Estimated by a model fitted to DFT

With surrogate r2SCAN+rVV10, we obtain for a cubic YZn (110)/monoclinic CuAl (11-2) stack a work of separation of 2.81 J/m².

With surrogate r2SCAN+rVV10, we obtain for an orthorhombic PtGe2 (110)/tetragonal MnGa (001) stack a work of separation of 2.84 J/m².

With surrogate r2SCAN+rVV10, we obtain for a tetragonal K2HgO2 (001)/cubic Si (100) stack a work of separation of 2.68 J/m².

Calculations on a cubic K (110)/monoclinic Pd7Se2 (001) stack with surrogate r2SCAN+rVV10 yield a work of separation of 1.46 J/m².